formula & symmetry & case & functional & remark & ε(0/−) − E_v [eV] \\
\hline
SrGeP2 & I-42d, no. 122 & lithium on the strontium site & ML-DFT-HSE06 & further charges may be stable & 0.01 \\